According to ML-r2SCAN+rVV10, the (-112) surface of Be4Hg3O7 (P-1, #2) (from the bulk band edges) has an ionization energy of 6.37 eV.
According to ML-r2SCAN, the (011) surface of BiMoO4Cl (Pca21, #29) (from the bulk band edges) has an ionization energy of 8.00 eV.
At the ML-HSE06 level, the (11-1) surface of GdNbO4 (C2/c) (from the bulk band edges) shows an ionization energy of 6.41 eV.
At the ML-HSE06 level, the (100) surface of FrScF4 (Pnma, #62) (from the bulk band edges) shows an ionization energy of 8.48 eV.